Machine-learning estimates, not calculations

| formula | method | remark | work of separation [J m⁻²] |
|---|---|---|---|
| R-3m KLaO2(10-14) on F-43m InP(100) | ML-estimated r2SCAN+rVV10 | - | 0.77 |
| Y(0001) bonded to corundum-structured Al2O3(01−12) | ML-estimated r2SCAN+rVV10 | this method failed a lab check: a work of adhesion's change between two substrates | 1.82 |
| cubic KMgF3(110)/tetragonal LaCuOS(102) | ML-estimated r2SCAN+rVV10 | - | 0.92 |
| P63/mmc Be(10-10) on Pnma Cr3C(010) | ML-estimated r2SCAN+rVV10 | - | 5.23 |
| tetragonal ZrSiS(001)/cubic TiC(100) | ML-estimated r2SCAN+rVV10 | - | 0.48 |
| I41/amd ScPO4(110) on R-3c Cr2O3(01-12) | ML-estimated r2SCAN+rVV10 | - | 0.76 |
| Ni(001) on TaN-ended Ta2N(−12−11) (ε-Fe2N structure) | ML-estimated r2SCAN+rVV10 | this method has passed no lab check, and failed one on pairs that react | 4.78 |
| tetragonal NbRu(110)/orthorhombic HfTe5(021) | ML-estimated r2SCAN+rVV10 | - | 2.19 |
| cubic SrTl(110)/tetragonal CuInSe2(110) | ML-estimated r2SCAN+rVV10 | this method failed a lab check: work of separation | 1.35 |
| cubic MgAu(100)/monoclinic MgWO4(11-1) | ML-estimated r2SCAN+rVV10 | this method failed a lab check: work of separation | 1.38 |
| cubic FeCo(110)/trigonal Ac2O3(0001) | ML-estimated r2SCAN+rVV10 | this method failed a lab check: work of separation | 1.48 |
| hexagonal NbN(10-12)/tetragonal Cu2ZnSiTe4(110) | ML-estimated r2SCAN+rVV10 | this method failed a lab check: work of separation | 2.67 |
| SiC(110) (F-43m)/cubic KMgF3(110) | ML-estimated r2SCAN+rVV10 | - | 1.67 |
| cubic PrB6(111)/hexagonal TiB2(0001) | ML-estimated r2SCAN+rVV10 | - | 4.16 |
| Ni(001) bonded to PtSi(011) | ML-estimated r2SCAN+rVV10 | this method has passed no lab check, and failed one on pairs that react | 3.66 |
| CuPd(110) bonded to LaAlO3(10−10) | ML-estimated r2SCAN+rVV10 | this method failed a lab check: a work of adhesion's change between two substrates | 1.15 |
| tetragonal TaP(001)/cubic LaMg(110) | ML-estimated r2SCAN+rVV10 | - | 3.57 |
| cubic K2Pt(110)/cubic SrZrO3(110) | ML-estimated r2SCAN+rVV10 | - | 1.18 |
| monoclinic CuAl(10-1)/hexagonal NbN(10-11) | ML-estimated r2SCAN+rVV10 | - | 3.07 |
| cubic Mo(100)/orthorhombic KCuO2(110) | ML-estimated r2SCAN+rVV10 | this method failed a lab check: work of separation | 4.04 |
| cubic TbMg(110)/hexagonal CuScO2(11-20) | ML-estimated r2SCAN+rVV10 | this method failed a lab check: work of separation | 1.96 |
| P63/mmc Ti(0001) on P-3m1 Pr2O2S(0001) | ML-estimated r2SCAN+rVV10 | this method failed a lab check: work of separation | 2.15 |
| P63mc MoN(10-10) on Cmcm CrB(010) | ML-estimated r2SCAN+rVV10 | - | 5.23 |
| Ce(001) bonded to NiGe(210) | ML-estimated r2SCAN+rVV10 | this method has passed no lab check, and failed one on pairs that react | 3.04 |